Properties predicted by machine learning for known or invented materials (not first-principles results):

Calculations on C₂₁H₄₈N₃NaZn (P1) with ML-HSE06 yield an estimated band gap of 4.81 eV.

Calculations on ScTi₁₆Pd₈Pt₇ (P4/m) with ML-r²SCAN yield a shear modulus of 61 GPa.

Calculations on a (112) slab of Ti₄RuO₂ (I4/mmm) with ML-r²SCAN yield a surface energy of 1.78 J/m².

With ML-r2SCAN+rVV10, we obtain for amorphous MgO–HfO₂–B₂O₃ (48.9 mol% MgO, 44.7 mol% HfO₂, 6.4 mol% B₂O₃) (remark: a learned potential made the glass) a density of 6.38 g/cm³.

Calculations on BaPd(010) [Cmcm] deposited on SrCuAs(101̄0) [P6₃/mmc] with ML-r2SCAN+rVV10 with HSE06 band edges (remark: this method failed a lab check) yield an electron barrier of 0.41 eV.

With ML-r²SCAN, we obtain for Y/Te site exchange in Y₆CTe₃Se₂ (C2/m) (charge: 0) an energy to exchange two nearby atoms of 6.11 eV.

Calculations on CaYMgP (P4mm) with ML-r²SCAN yield a plasma frequency of 2.88 eV.

With ML-r²SCAN, we obtain for a (101̄1) slab of Ca₂Zn₂Cu₁₅ (R3̄m) a work function of 3.73 eV.

Calculations on a (111) slab of Y₂MnNi₃P₄ (P4̄m2) with ML-r²SCAN yield a surface energy of 1.24 J/m².

Calculations on Pt(111) on KTaO3(110) (cubic perovskite structure) with ML-r2SCAN+rVV10 with HSE06 band edges yield an electron barrier of 0.33 eV.

With ML-r2SCAN+rVV10, we obtain for a (001) slab of Cd₂ZnBeSe₄ (I4̄) a surface energy of 0.73 J/m².

With ML-r2SCAN with HSE06's shift, we obtain for amorphous MgO–Al₂O₃–SiO₂ (68.2 mol% MgO, 13.6 mol% Al₂O₃, 18.2 mol% SiO₂) (remark: a learned potential made the glass; this method failed a lab check) an estimated Tauc gap of 5.01 eV.

With ML-HSE06 + spin-orbit coupling, we obtain for the In₀.₃₇₅Al₀.₆₂₅As–Cd₀.₆₈₇₅Mg₀.₃₁₂₅Se heterointerface, (001) orientation, at the in-plane lattice constant of InP (remark: this method failed a lab check) an electron barrier from the first layer into the second of -0.53 eV.

Calculations on MgMnZn5GeAu6 (P-1) with ML-r²SCAN yield a plasma frequency of 5.18 eV.

With ML-r2SCAN+rVV10, we obtain for C₁₁H₁₃F₃O₇ (P2₁) a hole mass of 17.2 m_e.

Calculations on a Li dopant on a Hg site (Li_{Hg}) in HgCd₂O₃ (R3̄m) with an ML model of the study of a defect (r2SCAN, against HSE06's band edges) (remark: further charges may be stable) yield a defect's formation energy in mid-gap, under the growth that favours it of 2.07 eV.